Surrogate-model predictions

Within ML-estimated r2SCAN+rVV10, P2₁3 CoSi (100) covered by Pm3̄m TiRu (100) is found to have a work of separation of 4.6 J/m².
Within ML-estimated r2SCAN+rVV10, P4/nmm LaCuOSe (102) covered by Fm3̄m Ir (111) (remark: this method failed a lab check: work of separation) is found to have a work of separation of 1.9 J/m².
Within ML-estimated r2SCAN+rVV10, Pm3̄m TbHg (110) covered by Pm3̄m Sr₃SnO (100) is found to have a work of separation of 1.4 J/m².
Within ML-estimated r2SCAN+rVV10, Fm-3m InTe(100) on Im-3m Cr(100) is found to have a work of separation of 1.7 J/m².
I4/mcm Ir3Si(110) on Pnma Ba3GeO(010) was studied in ML-estimated r2SCAN+rVV10 (remark: this method failed a lab check: work of separation), where its work of separation equals 2.2 J/m².
P2₁/c Pt₅Se₄ (001) covered by Fm3̄m Rh₂P (110) was studied in ML-estimated r2SCAN+rVV10, where its work of separation equals 1.8 J/m².
P-62m TaN(10-10) on Pnma Co2Si(001) was studied in ML-estimated r2SCAN+rVV10, where its work of separation equals 3.9 J/m².
Within ML-estimated r2SCAN+rVV10, Pm-3m CsCl(110) on P42/ncm AuBr(001) is found to have a work of separation of 0.2 J/m².
P4₂/mnm SnO₂ (100) covered by Fm3̄m PbS (111) was studied in ML-estimated r2SCAN+rVV10, where its work of separation equals 0.4 J/m².
Within ML-estimated r2SCAN+rVV10, Pnma Ca₃SiO (100) covered by Fd3̄m TiW (110) [bcc (110)] (remark: this method failed a lab check: work of separation) is found to have a work of separation of 1.5 J/m².
Cmc2₁ Ca₃Ti₂O₇ (100) covered by Fm3̄m YN (100) was studied in ML-estimated r2SCAN+rVV10, where its work of separation equals 0.9 J/m².
Within ML-estimated r2SCAN+rVV10, Pmc2₁ AlInN₂ (110) [wurtzite (10-10)] covered by Fm3̄m Al (111) (remark: this method failed a lab check: work of separation) is found to have a work of separation of 1.9 J/m².